Estimates, from a fitted model

Columns: ML-estimated energy gap [electron volts]; ML-estimated Debye temperature [K]; ML-estimated atomic volume [Å³]; ML-estimated enthalpy of formation from the elements [eV/atom]
Co<sub>2</sub>SrB<sub>4</sub>O<sub>10</sub> | 2.49, 599, 9.70, -2.41
Zn<sub>0.9071</sub>Cd<sub>0.0789</sub>S<sub>0.755</sub>Bi<sub>0.259</sub> | 1.16, 255, 22.4, -0.66
Pb0.92Ba0.08Te0.55Se0.35S0.1 | 0.42, 169, 31.6, -0.53
Zn<sub>0.29</sub>Cd<sub>2.71</sub>P<sub>2</sub> (zinc cadmium phosphide) | 0.79, 231, 22.5, -0.22
GdPbO<sub>2</sub>Br | 3.61, 206, 20.1, -2.44
Fe<sub>2</sub>GeI<sub>2</sub> | 1.56, 163, 24.6, -0.24
Cs<sub>0.88</sub>K<sub>0.12</sub>SbSe<sub>2</sub> | 1.64, 132, 34.9, -0.76
V<sub>2</sub>ZrK<sub>8</sub>SbAs<sub>4</sub> | 0.86, 187, 30.8, -0.60